Rough figures, taken from calculations and perturbed at random

Crystal & Symmetry & Case & Functional & Remark & Transition level above valence band (+1/0) [eV] \\
\hline
monoclinic HfO2 & P21/c & Sr on Hf's site & approximate HSE06 & the host may rearrange around Sr_Hf(+1); the host may rearrange around Sr_Hf(0) & 0.82 \\